Machine-learning estimates, not calculations

[ML-predicted r²SCAN+rVV10] F-43m YPtSb(110) on P63/mmc BN(0001): work of separation = 0.38 J/m²
[ML-predicted r²SCAN+rVV10] BaNb4O6(001)/NbSe2(0001) junction: work of separation = 1.26 J/m²